Surrogate-model predictions

Nb2C(201)/SrNb4O6(001)
functional: surrogate r2SCAN+rVV10
work of separation: 2.5 J/m²

fcc Co(110)/YbIn(110)
functional: surrogate r2SCAN+rVV10
work of separation: 2.43 J/m²

YCuS2(100)/BiOI(001)
functional: surrogate r2SCAN+rVV10
work of separation: 0.28 J/m²

Ag3Sn(100)/Mg(10-10)
functional: surrogate r2SCAN+rVV10
work of separation: 1.76 J/m²

Ca(100)/La2O2Te(102)
functional: surrogate r2SCAN+rVV10
remark: this method failed a lab check: work of separation
work of separation: 0.87 J/m²

I4/mcm Mo5Si3(110) on I4/mcm W2B(211)
functional: surrogate r2SCAN+rVV10
work of separation: 4.85 J/m²

NdS(100)/tetragonal PbTiO3(100)
functional: surrogate r2SCAN+rVV10
remark: this method failed a lab check: work of separation
work of separation: 2.45 J/m²

HfO2(011) (Pbca)/SrZnO2(100)
functional: surrogate r2SCAN+rVV10
work of separation: 1.36 J/m²

P-3m1 ZrTe2(0001) on P-31c Ti3O(0001)
functional: surrogate r2SCAN+rVV10
work of separation: 2.02 J/m²

R-3m PtTe(0001) on Fm-3m Th(111)
functional: surrogate r2SCAN+rVV10
work of separation: 1.93 J/m²

CaCl2(100)/RbSmS2(11-20)
functional: surrogate r2SCAN+rVV10
work of separation: 0.49 J/m²

Y2BiO2(001)/CuBSe2(110)
functional: surrogate r2SCAN+rVV10
remark: this method failed a lab check: work of separation
work of separation: 1.89 J/m²

Cu(111)/Gd3GaO6(110)
functional: surrogate r2SCAN+rVV10
remark: this method failed a lab check: work of separation
work of separation: 0.96 J/m²

YPt3(100)/ZrRh3(100)
functional: surrogate r2SCAN+rVV10
work of separation: 5.75 J/m²

WC(10-11)/TiAl3(112)
functional: surrogate r2SCAN+rVV10
work of separation: 3.73 J/m²

P-3m1 CaCd2Sb2(0001) on P63/mmc SrCuAs(0001)
functional: surrogate r2SCAN+rVV10
work of separation: 1.25 J/m²